Values estimated by a neural network:

According to ML-DFT (r2SCAN), Os4Nb3Ti15Pr7C21 (space group C2/m, #12) has a worst-axis resistivity scaling figure of merit ρ_0 × λ of 58 ×10⁻¹⁶ Ω m².
According to ML-DFT (r2SCAN), Pd2ZrSrAs2 (space group P-3m1, #164) has a worst-axis resistivity scaling figure of merit ρ_0 × λ of 111 ×10⁻¹⁶ Ω m².
At the ML-DFT (r2SCAN) level, Cu3Ag2Y (space group P6/mmm, #191) shows a worst-axis resistivity scaling figure of merit ρ_0 × λ of 13.6 ×10⁻¹⁶ Ω m².
According to ML-DFT (r2SCAN), Sn2Ru2YB (space group R32, #155) has a worst-axis resistivity scaling figure of merit ρ_0 × λ of 31.3 ×10⁻¹⁶ Ω m².